Machine-learning estimates, not calculations

C15 NdPt₂(111) with a cubic ScPd₃(111) overlayer; ML-estimated r2SCAN+rVV10; ideal work of separation (W_sep) 3.31 J/m2
Fm-3m Ir(110) on Fd-3m ZnCr2O4(100); ML-estimated r2SCAN+rVV10 (remark: this method failed a lab check: work of separation); ideal work of separation (W_sep) 2.28 J/m2
kesterite Cu₂ZnSnS₄(001) with a cubic LaN(100) overlayer; ML-estimated r2SCAN+rVV10; ideal work of separation (W_sep) 1.63 J/m2
hexagonal NbN(101̄0) with a trigonal Ti₂O(0001) overlayer; ML-estimated r2SCAN+rVV10; ideal work of separation (W_sep) 5.03 J/m2
tetragonal BaTiO₃(110) with a rhombohedral LaCuO₃(011̄2) overlayer; ML-estimated r2SCAN+rVV10 (remark: this method failed a lab check: work of separation); ideal work of separation (W_sep) 1.92 J/m2
orthorhombic LaInO₃(110) with an orthorhombic CaNb₂O₄(010) overlayer; ML-estimated r2SCAN+rVV10; ideal work of separation (W_sep) 2.05 J/m2
SnSe(111) [Cmcm] with a TaN(101̄0) [P6̄2m] overlayer; ML-estimated r2SCAN+rVV10 (remark: this method failed a lab check: work of separation); ideal work of separation (W_sep) 2.26 J/m2
Y(0001) on Ta-ended Ta2AlC(0001) (211 MAX structure); ML-estimated r2SCAN+rVV10 (remark: this method has passed no lab check, and failed one on pairs that react); separation work 3.42 J/m2